Estimates, from a fitted model

Table. ML-estimated dielectric constant.
NbHoBa2O6: 39.4
Bi2InEr3Se9: 36.9
Pr2Mn0.92Ca0.08CuO6 (P21/c, #14): 20.9
Ca0.49Ba0.51MnO3: 33.4
TlLiO2: 17.3
VK3H14O11: 5.8
CoGdBaO4: 18.6
PbTi0.91Hf0.09O3: 118
Zr5N6: 38.4
Fe2SSe2: 15.4
Ba2YbNbSc0.0027Ce0.0153O6.04: 34.5
Ti0.25Zr0.2475Ir0.0025Hf0.25Sn0.25O2: 27.5
orthorhombic AlO3Tm: 15.4
ErAsO4: 9.2
Ba2InNbSm0.0288Y0.0072O6.054: 30.5
CrTi3Ta3Pr3O21: 44.2
Co2Ni3Ba3CaO10: 14.4
Ta0.1Nb0.9AgO3: 205
Ca8Sm2B6N2O25: 10.3
GeH4O4: 5.3
Pb0.98Hf0.02Se: 260
Mg2La3Sb3O14 (R-3m, #166): 17.1
Ca2NdNbO6: 28.5
BaSc2Nb2O9: 39.7
Li2SiS3: 7.0
Tb0.99Ca0.01AuO3: 11.8
Ba2CuBr2O2: 8.9
Ge2O8SnSr2: 11.8
Li0.98Na0.04MnO2: 13.1
TiSb12O20 (I23, #197): 26.9
Se0.25S0.75: 6.6
NaTaWO6: 32.1